Machine-learning estimates, not calculations

Task: estimate the ML-DFT-HSE06 result for Mn migration by the interstitial mechanism in GaN in P63mc (wurtzite, charge +4).
Answer: migration barrier 1.95 eV

Task: estimate the ML-estimated DFT-r2SCAN result for interstitial Bi (Bi_i) diffusion in silicon(IV) oxide in P3221, No. 154 (α-quartz, q=-1).
Answer: migration barrier 0.7 eV